These calculated values have been blurred a little, so none is exact.

We consider diffusion of the Bi_Si-V_Si complex in 4H-SiC (P63mc, q = -2, unpaired electrons: 1), for which the approximate r2SCAN upper bound for the barrier height of long-range 3-D migration is about 4.29 eV.
With the approximate r2SCAN functional, the upper bound for the barrier height of long-range 3-D migration for diffusion of the C_N-V_N complex in AlN (q = 0) works out to 5.1 eV.
Evaluating the upper bound for the barrier height of long-range 3-D migration for Cu_i diffusion in ordered ferroelectric Hf0.5Zr0.5O2 (Pc, q = +2, unpaired electrons: 1) with approximate r2SCAN gives 3.38 eV.
Density functional theory with approximate r2SCAN puts the upper bound for the barrier height of long-range 3-D migration for Ga_i diffusion in zircon-type ZrSiO4 (I41/amd, q = +1) at 2.2 eV.
Our approximate r2SCAN estimate of the upper bound for the barrier height of long-range 3-D migration for Zr_i diffusion in bulk 2H-MoS2 (P63/mmc, q = 0) (remark: In r2SCAN a form with the displaced host atom further from the guest, or the host further rearranged, lies up to 0.3 eV below the lowest compact form) is about 1.87 eV.
Evaluating the upper bound for the barrier height of long-range 3-D migration for P_i diffusion in hexagonal La2O3 (P-3m1, q = +5) (remark: The lowest form's or the saddle's largest moves, in the smaller cell and then in HSE06, add up to over 0.8 Å, so HSE06's value is less sure) with approximate r2SCAN gives 4.09 eV.
Q: What is the approximate r2SCAN upper bound for the barrier height of long-range 3-D migration for Mg_i diffusion in β-Ga2O3 (C2/m, q = +2)? A: 0.7 eV.
Approximate r2SCAN puts the upper bound for the barrier height of long-range 3-D migration for S_i diffusion in monoclinic HfO2 (P21/c, q = +2) at about 2.79 eV.
The approximate r2SCAN value of the upper bound on the migration barrier in the (2 0 -1) plane for P migration by the interstitial mechanism in Al2O3 (C2/m, θ-phase, charge -1) (remark: The lowest form's or the saddle's largest moves, in the smaller cell and then in HSE06, add up to over 0.8 Å, so HSE06's value is less sure) is 3.10 eV.
Note that the approximate r2SCAN upper bound for the barrier height of long-range 3-D migration for Ar_i diffusion in zircon-type HfSiO4 (I41/amd, q = 0) is about 3.05 eV.
System: Cr migration by the vacancy mechanism in TiSi2 (Fddd, C54, on Ti's site, paired with a vacancy of Ti); functional: approximate r2SCAN; upper bound for the barrier height of long-range 3-D migration: 4.84 eV.
The value we adopt for the approximate r2SCAN upper bound on the migration barrier in the (0 1 0) plane of Hf_i diffusion in monoclinic ZrO2 (P21/c, q = +4) is about 1.9 eV.
We report the approximate r2SCAN upper bound for the barrier height of long-range 3-D migration for S migration by the vacancy mechanism in Ga2O3 (C2/m, β-phase, on O's site, paired with a vacancy of O, charge 0) as about 4.07 eV.
Next is Ge_i diffusion in garnet Y3Al5O12 (Ia-3d, q = +2), where approximate r2SCAN puts the upper bound for the barrier height of long-range 3-D migration at 0.97 eV.
Within the approximate r2SCAN approximation, the upper bound for the barrier height of long-range 3-D migration for Fe_i diffusion in monoclinic ZrO2 (P21/c, q = +3, unpaired electrons: 3) (remark: If the spin changes on the way, to 5 unpaired electrons, the barrier in r2SCAN could be as low as 2.87 eV; If the spin changes on the way, to 5 unpaired electrons, the barrier in HSE06 could be as low as 2.59 eV) takes the value about 4.39 eV.
Going by approximate r2SCAN, the upper bound for the barrier height of long-range 3-D migration for N_i diffusion in ordered ferroelectric Hf0.5Zr0.5O2 (Pc, q = -3) should be 2.5 eV.
